Estimates, from a fitted model

For each compound: ML-estimated bulk modulus [GPa]; ML-estimated thermal conductivity [W/m·K]
Sc0.9Mg0.1 intermetallic 55 10.0
potassium terbium hydride KTb2H7 44 3.58
Pd2Y(ZnO2)4 150 3.53
CePb6ClO7 36 1.06
La5(SnSb)2 55 1.44
SrSN2 45 2.83
nickel molybdenum nitride Ni3Mo3N 310 6.7
Sm2Mn0.4Sn1.6O7 190 2.66
cobalt iron oxide Co1.9Fe0.1O 180 7.8
SrSi2Ni2 75 24.3
BaSbBrO2 38 1.22
CaZnGe2Se6 38 0.80
Rb2PtSe2 35 1.30
LiGe2Sb2RhO9 64 1.69
Zn0.99Be0.01Te 51 9.4
Sb2O4.9S0.1 110 6.4
titanium boride Ti8B11 230 68
CePdMn 73 4.66
HfMg intermetallic 66 28.8
Pb(IO3)2 40 1.06
RbCr(GeO3)2 90 2.90
FeSbS4 41 3.17
Ca2SiRuO6 170 4.05
sodium iron copper arsenide NaFe0.8Cu0.2As 48 3.68